Surrogate-model predictions

surrogate r2SCAN+rVV10 run on orthorhombic silver sulfate (001)/orthorhombic CsS(010) interface finished: W_sep = 0.75 J/m²
surrogate r2SCAN+rVV10 run on half-Heusler ZrCoBi(100)/tetragonal silver gallium selenide (101) interface finished: W_sep = 1.45 J/m²
surrogate r2SCAN+rVV10 run on film of cobalt(0001) on molybdenum dioxide (010) (remark: this method has passed no lab check, and failed one on pairs that react) finished: W_sep = 2 J/m²
surrogate r2SCAN+rVV10 run on body-centered cubic lithium(110)/cubic Laves phase PrMg2(100) interface finished: W_sep = 1.3 J/m²
surrogate r2SCAN+rVV10 run on orthorhombic germanium selenide (100)/rhombohedral LaCuO2(01-12) interface finished: W_sep = 0.62 J/m²
surrogate r2SCAN+rVV10 run on α-Th(110)/tetragonal Mo5Ge3(110) interface finished: W_sep = 2.92 J/m²
surrogate r2SCAN+rVV10 run on P6/mmm ScB2(10-11) on Pm-3m TmIn3(100) finished: W_sep = 2.29 J/m²
surrogate r2SCAN+rVV10 run on cubic ZrRu(110)/tetragonal CuBSe2(101) interface (remark: this method failed a lab check: work of separation) finished: W_sep = 2.36 J/m²